compound & theory & remark & result \\
\hline
Al0.25Ga0.75N/In0.125Al0.25Ga0.625N on GaN(0001) & ML-HSE06 + SOC & this method failed a lab check & barrier height for holes going from Al$_{0.25}$Ga$_{0.75}$N to In$_{0.125}$Al$_{0.25}$Ga$_{0.625}$N -0.17 eV \\
GaP/In0.0625Al0.875Ga0.0625As on In0.625Al0.375As(001) & ML-HSE06 + SOC & this method failed a lab check & barrier height for holes going from GaP to In$_{0.0625}$Al$_{0.875}$Ga$_{0.0625}$As 0.31 eV \\